Machine-learning estimates, not calculations

fluorite-type PtIn2 (110)/rhombohedral lanthanum aluminate (10-14) interface
functional: ML-predicted r²SCAN+rVV10
remark: this method failed a lab check: work of separation
interfacial work of separation: 0.9 J m⁻²

CsCl-type YAg (111)/hexagonal Hf5Si3 (0001) interface
functional: ML-predicted r²SCAN+rVV10
interfacial work of separation: 2.8 J m⁻²

body-centered cubic molybdenum (100)/orthorhombic Ba5Sb4 (100) interface
functional: ML-predicted r²SCAN+rVV10
remark: this method failed a lab check: work of separation
interfacial work of separation: 2.1 J m⁻²

Bi(0001) on Si2N2O(010) (sinoite structure)
functional: ML-predicted r²SCAN+rVV10
remark: this method failed its lab check
interfacial work of separation: 0.4 J m⁻²

fcc copper (111)/rhombohedral zinc metatitanate (10-14) interface
functional: ML-predicted r²SCAN+rVV10
remark: this method failed a lab check: work of separation
interfacial work of separation: 1.1 J m⁻²

H-phase Ti2AlN (10-10)/orthorhombic ruthenium diboride (001) interface
functional: ML-predicted r²SCAN+rVV10
interfacial work of separation: 3.5 J m⁻²

monoclinic Co2Al9 (101)/hexagonal lanthanum (0001) interface
functional: ML-predicted r²SCAN+rVV10
interfacial work of separation: 2.8 J m⁻²

P42/ncm AuI(001) on Fdd2 Ba3P4(110)
functional: ML-predicted r²SCAN+rVV10
interfacial work of separation: 0.5 J m⁻²

iron (110) on top of hafnium monosilicide (111)
functional: ML-predicted r²SCAN+rVV10
remark: this method has passed no lab check, and failed one on pairs that react
interfacial work of separation: 3.8 J m⁻²

hexagonal technetium (0001)/hexagonal AuSn (10-11) interface
functional: ML-predicted r²SCAN+rVV10
interfacial work of separation: 2.8 J m⁻²

rhombohedral RbLuSe2 (0001)/cubic rubidium hexachloroplatinate (111) interface
functional: ML-predicted r²SCAN+rVV10
interfacial work of separation: 0.4 J m⁻²

hcp erbium (0001)/4H silicon carbide (10-10) interface
functional: ML-predicted r²SCAN+rVV10
remark: this method failed a lab check: work of separation
interfacial work of separation: 3.9 J m⁻²

orthorhombic iron monoboride (001)/monoclinic CuAl (001) interface
functional: ML-predicted r²SCAN+rVV10
interfacial work of separation: 3.2 J m⁻²

cubic vanadium dihydride (111)/orthorhombic hafnium monosilicide (110) interface
functional: ML-predicted r²SCAN+rVV10
interfacial work of separation: 2 J m⁻²

orthorhombic Y3Ge4 (001)/orthorhombic Pt2Ge3 (100) interface
functional: ML-predicted r²SCAN+rVV10
interfacial work of separation: 2.5 J m⁻²

titanium (0001) on top of N-ended ditantalum nitride (11−21)
functional: ML-predicted r²SCAN+rVV10
remark: this method has passed no lab check, and failed one on pairs that react
interfacial work of separation: 4.5 J m⁻²